Estimates, from a fitted model

Columns: ML-estimated Debye temperature [kelvin]; ML-estimated formation enthalpy [eV/atom]
Al2C0.92Se0.08O5: 755 -2.72
NdNbHf: 180 -0.04
YBiSe (F-43m): 211 -1.39
RbAs2Ru2: 219 -0.46
Cr1.6Fe0.4RhC (P6_3/mmc): 460 -0.14
Au0.36Pd0.64Te2: 188 -0.22
Rh3Ag: 376 0.13
LaB3P: 591 -0.83
Fe0.31Rh1.69: 447 -0.04
Cd0.69Mn0.31Te: 157 -0.50
As5O9 (P2_1/c): 268 -1.37
MgGeAs2: 296 -0.34
Cr2CuAs2: 296 -0.21
Ti0.9Ru0.1: 358 -0.14
Eu5O2: 189 -1.84
Ho6NiTe2: 191 -0.86
Ge0.55Te0.9Pb0.45S0.1: 161 -0.29
Dy2Al3P5: 377 -1.12
ZrRhGe (Pnma): 369 -1.00
Au0.4Rh0.6: 279 0.10
Y4SbPdAu4: 204 -0.94
Zr2Sn4O3: 262 -1.73
ZrW3O8: 461 -2.46
SbGeS3: 219 -0.35
CaSi4Ir: 408 -0.52
Cu2ZnGe0.2Si0.8Se4: 271 -0.50
Ba0.2Sr0.8Pb3: 133 -0.43
Na4Mg3TiTe7: 178 -1.01
Co6W6Si: 395 -0.16
Ni0.7Cu0.3Se: 250 -0.33
CeLa4Bi12: 146 -0.72
Cu4MgZn0.9Hg0.1Sn2S8: 294 -0.64